| Crystal | Space group | System | Method | Ionization potential (IP) [eV] |
|---|---|---|---|---|
| monoclinic Mg₃N₆Si₂Sr₂ | C2/c | (100) surface plane | ML-r²SCAN | 2.49 |
| trigonal strontium borophosphate | P3₂21 | (202̄1) surface plane | ML-r²SCAN | 6.92 |
| tetragonal Cu₂O₄Zr | I4₁/a | (211) surface plane | ML-r²SCAN+U | 5.50 |
| orthorhombic KO₅Sc₃ | Pnma | (101) surface plane | ML-r²SCAN | 4.63 |